Estimated by a model fitted to DFT

When a cubic Li<sub>3</sub>Sb(100)/layered antiperovskite Na<sub>4</sub>OI<sub>2</sub>(001) junction is calculated with surrogate r2SCAN+rVV10, the work of separation is 0.47 J/m2.
We ran surrogate r2SCAN+rVV10 on a rhombohedral Sb(0001)/antifluorite K<sub>2</sub>Te(111) junction (remark: this method failed a lab check: work of separation) and found that its work of separation is 0.2 J/m2.
When a hexagonal NiAs(10-11)/tetragonal Li<sub>2</sub>CN<sub>2</sub>(101) junction is calculated with surrogate r2SCAN+rVV10 (remark: this method failed a lab check: work of separation), the work of separation is 0.72 J/m2.
When a cubic BaSnO<sub>3</sub>(100)/tetragonal LaOF(001) junction is calculated with surrogate r2SCAN+rVV10, the work of separation is 1.98 J/m2.
We ran surrogate r2SCAN+rVV10 on a cubic Mo<sub>3</sub>Ga(100)/hexagonal MgTe(11-20) junction (remark: this method failed a lab check: work of separation) and found that its work of separation is 1.52 J/m2.
We ran surrogate r2SCAN+rVV10 on a tetragonal InBi(001)/α-Pt<sub>2</sub>Si(101) junction and found that its work of separation is 1.3 J/m2.
We ran surrogate r2SCAN+rVV10 on a L21 Co<sub>2</sub>MnAl(110)/orthorhombic MoO<sub>3</sub>(100) junction (remark: this method failed a lab check: work of separation) and found that its work of separation is 1.85 J/m2.
We ran surrogate r2SCAN+rVV10 on a trigonal AgScSe<sub>2</sub>(10-12)/rhombohedral KNdTe<sub>2</sub>(0001) junction and found that its work of separation is 0.38 J/m2.